# Surrogate-model predictions for real and hypothetical materials

We ran ML-DFT-r2SCAN on Zn3(BO3)2 [C2/c] and found that its ε<sub>elec</sub> from r2SCAN is 3.02.